# Estimates from a network trained on simulations for possibly hypothetical materials (not simulated directly)

crystal & space group & system & theory & remark & result \\
\hline
Pd$_{3}$RuO$_{8}$ & R-3m, rhombohedral & - & ML-HSE06 & - & predicted bandgap energy 1.5 eV \\
In$_{0.48}$Sn$_{0.29}$Zn$_{0.15}$Ge$_{0.08}$O$_{x}$ glass & - & - & ML-r²SCAN+rVV10 & a learned potential made the glass & Young's modulus E 110 GPa \\
a-Sn$_{0.43}$Zn$_{0.35}$Si$_{0.22}$O$_{1.65}$ & - & - & ML-r²SCAN+rVV10 & a learned potential made the glass & mass density 5.3 g/cm3 \\
CsRbVCo2Br10 & P21/c & - & ML-r²SCAN+U+rVV10 & - & effective mass of electrons 19 m0 \\
amorphous In44Si32Sn24 oxide & - & - & ML-r²SCAN+rVV10 & a learned potential made the glass & Young's modulus E 96 GPa \\
a-La$_{0.5}$Ti$_{0.5}$O$_{1.5}$N$_{0.17}$/GaN & - & - & ML-r²SCAN with hybrid band edges & a learned potential made the glass; this method failed a lab check & conduction band offset (La$_{0.5}$Ti$_{0.5}$O$_{1.5}$N$_{0.17}$ relative to GaN) 1.2 eV \\
Mn$_{15}$O$_{16}$ & Immm, orthorhombic & - & ML-r²SCAN+U and HSE06 & - & high-frequency dielectric constant 4.8 \\
InTe$_{2}$Se$_{3}$S$_{2}$Br$_{3}$ & I4$_{1}$md, tetragonal & Se-on-Br antisite defect & ML-HSE06 & further charges may be stable & (0/1-) acceptor level above the valence band 0.6 eV \\
Y$_{7}$Sc$_{4}$AsN$_{12}$ & P3m1, trigonal & - & ML-r2SCAN & - & high-frequency dielectric constant 9 \\
P213 OsSi(110) on P-4m2 AlInAs2(100) [zincblende (110)], fit 2 & - & - & ML-r²SCAN+rVV10 with HSE06 band edges & - & valence band offset (OsSi relative to AlInAs$_{2}$) 0.9 eV \\
FIn$_{3}$ & I4/mmm, tetragonal & - & ML-r2SCAN & - & ΔE$_{f}$ -0.7 eV/atom \\
silver(II) fluorosulfate (AgS$_{2}$O$_{6}$F$_{2}$) & P2$_{1}$/c, monoclinic & - & ML-HSE06 & - & predicted bandgap energy 2.2 eV \\